Machine-learning estimates, not calculations

α-quartz SiO2, Ag replacing a Si atom paired with interstitial F | ML-predicted HSE06 | binding energy associated with Ag_Si(0) + F_i(0) → Ag_Si–F_i(0) 1.71 eV
α-Al2O3, +3 state of Ta in interstitial configuration | surrogate r2SCAN | migration enthalpy 3.49 eV